Approximate values from a learned model for real and hypothetical materials (not first-principles results)

Calculations on boron oxynitride glass (N/(N+O) = 0.42) with ML-r2SCAN+rVV10 (remark: a learned potential made the glass) yield a material density of 2.0 g cm⁻³.

With ML-r²SCAN, we obtain for glassy Co₀.₉Nb₀.₀₇Y₀.₀₃ (remark: a learned potential made the glass) a material density of 8.7 g cm⁻³.

With ML-r2SCAN+rVV10, we obtain for S₀.₆₅Ta₀.₂Se₀.₁₅ glass (remark: a learned potential made the glass) a material density of 4.5 g cm⁻³.

Calculations on glassy Fe₀.₆₉B₀.₂₆Cu₀.₀₅ with ML-r²SCAN (remark: a learned potential made the glass) yield a material density of 7.3 g cm⁻³.

With ML-r2SCAN+rVV10, we obtain for Ge₀.₄₆In₀.₂₉Sn₀.₂₅O₁.₈₆ glass (remark: a learned potential made the glass) a material density of 5.7 g cm⁻³.

With ML-r2SCAN+rVV10, we obtain for B₀.₆₁Al₀.₂₈Ti₀.₁₁O₁.₅₆ glass (remark: a learned potential made the glass) a material density of 2.4 g cm⁻³.

Calculations on amorphous As81Si19 oxide with ML-r2SCAN+rVV10 (remark: a learned potential made the glass) yield a material density of 3.7 g cm⁻³.

Calculations on amorphous Sn69Si19Mo7In5 oxide with ML-r2SCAN+rVV10 (remark: a learned potential made the glass) yield a material density of 5.7 g cm⁻³.

Calculations on Sn₀.₆Te₀.₃₅Ge₀.₀₅ glass with ML-r2SCAN+rVV10 (remark: a learned potential made the glass) yield a material density of 6.0 g cm⁻³.

Calculations on amorphous Al80Ge14Fe6 oxide with ML-r2SCAN+rVV10 (remark: a learned potential made the glass) yield a material density of 3.6 g cm⁻³.

With ML-r2SCAN+rVV10, we obtain for hafnium scandium oxynitride glass (Sc/(Hf+Sc) = 0.09, N/(N+O) = 0.34) (remark: a learned potential made the glass) a material density of 9.5 g cm⁻³.

Calculations on silicon tungsten zirconium oxynitride glass (W/(Si+W+Zr) = 0.3, Zr/(Si+W+Zr) = 0.09, N/(N+O) = 0.28) with ML-r2SCAN+rVV10 (remark: a learned potential made the glass) yield a material density of 4.4 g cm⁻³.

With ML-r2SCAN+rVV10, we obtain for Hf₀.₆₄Nb₀.₂₅Ga₀.₁₁O₂.₀₇ glass (remark: a learned potential made the glass) a material density of 7.7 g cm⁻³.

Calculations on amorphous Al47Ta36Hf17 oxide with ML-r2SCAN+rVV10 (remark: a learned potential made the glass) yield a material density of 6.4 g cm⁻³.

With ML-r2SCAN+rVV10, we obtain for Te₀.₇₉S₀.₁₈Si₀.₀₃ glass (remark: a learned potential made the glass) a material density of 5.2 g cm⁻³.

Calculations on amorphous Hf56Zr44 oxynitride with 5% N with ML-r2SCAN+rVV10 (remark: a learned potential made the glass) yield a material density of 7.8 g cm⁻³.